Surrogate-model predictions for materials that may not exist (not first-principles results)

O vacancy hopping in lutetium magnesium oxide (Lu2Mg5O8) in #139 (ion charge: 2, path: the easiest) was studied in ML-r2SCAN on a learned potential's paths, where its migration barrier equals 1.42 eV.
Ca migration by the vacancy mechanism in Ca2Tl2O7 in Imma (charge: 2, path: the easiest) was studied in ML-HSE06 on a learned potential's paths, where its migration barrier equals 1.17 eV.
Within ML-HSE06 on a learned potential's paths, Cu migration by the vacancy mechanism in CuGaW2 in P-4m2 (charge: 1, path: the easiest) is found to have a migration barrier of 1.45 eV.
O vacancy hopping in tellurium(VI) oxide in #14 (ion charge: -2, path: the easiest) was studied in ML-r2SCAN on a learned potential's paths, where its migration barrier equals 1.19 eV.
Within ML-r2SCAN on a learned potential's paths, Ge migration by the vacancy mechanism in CaNi5Ge3 in P4/mbm (path: the easiest) is found to have a migration barrier of 1.16 eV.
Sc vacancy hopping in scandium platinum arsenide (ScPt5As) in #123 (path: the easiest) was studied in ML-r2SCAN on a learned potential's paths, where its migration barrier equals 2.97 eV.
O vacancy hopping in niobium bismuth oxide (Nb2Bi2O) in #139 (path: the easiest) was studied in ML-r2SCAN on a learned potential's paths, where its migration barrier equals 1.78 eV.
Se migration by the interstitial mechanism in Nb3Se2 in Aem2 (charge: -2, path: the easiest) was studied in ML-r2SCAN+rVV10 on a learned potential's paths, where its migration barrier equals 1.41 eV.
Within ML-HSE06 on a learned potential's paths, Sr migration by the interstitial mechanism in Sr4HfSi3O12 in I4mm (charge: 2, path: the easiest) is found to have a migration barrier of 0.67 eV.
Within ML-r2SCAN on a learned potential's paths, O migration by the vacancy mechanism in Sr2CoO3 in Immm (charge: -2, path: the easiest) is found to have a migration barrier of 1.03 eV.
Within ML-HSE06 on a learned potential's paths, Cu vacancy hopping in Sc3FeCu2Si6Ge2O24 in #53 (ion charge: 2, path: the easiest) is found to have a migration barrier of 2.00 eV.
Sr vacancy hopping in strontium tungsten oxide in #8 (ion charge: 2, path: the easiest) was studied in ML-r2SCAN+U on a learned potential's paths, where its migration barrier equals 1.71 eV.